ScPt2Si2 (Pmmn), (101) face / ML-r²SCAN / surface formation energy: 1.36 J/m²
BaWSi4 (Cmmm), (131) face / ML-r²SCAN / surface formation energy: 0.83 J/m²